A fitted model's guesses for materials that may not exist (not calculations):

[ML-r2SCAN+U and HSE06] monoclinic Ca2CrPO6 (No. 11): static dielectric constant = 16
[ML-r²SCAN] cubic PbCd12Zn3Se16 (321) surface (No. 217): ionization potential = 5.6 eV
[ML-r²SCAN] monoclinic NaAlTe2O8 (No. 15), at 300 K: isotopically pure lattice thermal conductivity = 5 W/(m K)
[ML-r²SCAN] orthorhombic Y2O2(CO3) (yttrium dioxycarbonate) (No. 63): shear modulus = 58 GPa
[ML-r²SCAN] largely disordered Tl3Mo gate on amorphous Al2O3 (remark: a learned potential made the glass; this method failed a lab check): effective work function = 3.8 eV
[ML-PBEsol] MgNb2O4 (Pbcm): formation energy = -2.6 eV/atom
[ML-HSE06 with spin–orbit coupling] GaAs0.0625P0.8125Sb0.125/Al0.0625Ga0.9375As0.375P0.625 heterostructure, coherently strained to (110)-oriented GaAs (remark: this method failed a lab check): hole barrier from the first layer into the second = 0.2 eV
[ML-r²SCAN] tetragonal MgTiIrPt (No. 119): shear modulus = 93 GPa